Estimates, from a fitted model

material=Ba2C3, property=ML-estimated volume modulus, value=44.4 gigapascals
material=O3PdSr, property=ML-estimated volume modulus, value=133 gigapascals
material=Eu0.8Sr0.2, property=ML-estimated volume modulus, value=10.4 gigapascals
material=Dy3Se4, property=ML-estimated volume modulus, value=60 gigapascals
material=CsFeO2, property=ML-estimated volume modulus, value=70 gigapascals
material=C13Pt9, property=ML-estimated volume modulus, value=216 gigapascals
material=F2 (P63/mmc), property=ML-estimated volume modulus, value=3.85 gigapascals
material=O0.25S0.75, property=ML-estimated volume modulus, value=9.2 gigapascals